Estimated by a model fitted to DFT

Task: estimate the ML-r2SCAN+rVV10 result for VTc(110)/Y2C(0001).
Answer: ideal work of separation 3.13 J/m²

Q: What does ML-r2SCAN+rVV10 give for hexagonal CdS(10-10)/CuNbO3(110)?
A: The ideal work of separation is 0.67 J/m².

Q: What does ML-r2SCAN+rVV10 give for PrPt2(111)/CaMg2As2(0001) (remark: this method failed a lab check: work of separation)?
A: The ideal work of separation is 1.77 J/m².

Task: estimate the ML-r2SCAN+rVV10 result for FeCo(110)/SrNbO3(100).
Answer: ideal work of separation 2.92 J/m²

Task: estimate the ML-r2SCAN+rVV10 result for a film of Pt3Sn(111) on LaScO3(010) (orthorhombic perovskite type) (remark: this method failed a lab check: a work of adhesion's change between two substrates).
Answer: ideal work of separation 1.49 J/m²

Task: estimate the ML-r2SCAN+rVV10 result for GaAsO4(01-12)/BeS(110).
Answer: ideal work of separation 1.26 J/m²

Task: estimate the ML-r2SCAN+rVV10 result for Au(001) on KCl(110) (rock salt structure) (remark: this method failed a lab check: a work of adhesion's change between two substrates).
Answer: ideal work of separation 0.47 J/m²

Q: What does ML-r2SCAN+rVV10 give for NbAs(101)/TiTc(100)?
A: The ideal work of separation is 4.51 J/m².